Within ML-r²SCAN, monoclinic cesium radium rhenium oxide (CsRa₂ReO₆) (P2₁/c, no. 14) is found to have a hole mass of 7 m_e.
Within ML-r2SCAN+U, CaCo2Mn4O12 (P1) is found to have a hole mass of 7 m_e.
Within ML-r2SCAN+U, orthorhombic Se₂Mo₃O₈ (Pbcm, no. 57) is found to have a hole mass of 2.5 m_e.
Within ML-r2SCAN+U+rVV10, orthorhombic lithium mercury manganese chloride (Li₂HgMnCl₆) (Pnma, no. 62) is found to have a hole mass of 4 m_e.
monoclinic Pb₂Sc₂Sr₂Se₃S₄ (Cc, no. 9) was studied in ML-r2SCAN+rVV10, where its hole mass equals 0.7 m_e.
Within ML-r2SCAN+rVV10, orthorhombic strontium uranium selenide (Sr₂USe₄) (Pbam, no. 55) is found to have a hole mass of 4 m_e.
Within ML-r²SCAN, zircon-type samarium vanadate is found to have a hole mass of 4 m_e.
Within ML-r²SCAN, monoclinic gallium tin oxide (Ga₂Sn₂O₅) (P2₁/c, no. 14) is found to have a hole mass of 1.2 m_e.
rhombohedral potassium scandium titanium sulfide (K₃Sc₃TiS₈) (R3̄m, no. 166) was studied in ML-r²SCAN, where its hole mass equals 0.6 m_e.
CsHfZrS2O2 (C2) was studied in ML-r2SCAN+U, where its hole mass equals 2.1 m_e.
Within ML-r2SCAN+rVV10, triclinic potassium indium sulfide (K₄In₂S₅) (P1, no. 1) is found to have a hole mass of 4 m_e.
rhombohedral Sb₂OTe₂ (R3̄m, no. 166) was studied in ML-r²SCAN, where its hole mass equals 0.24 m_e.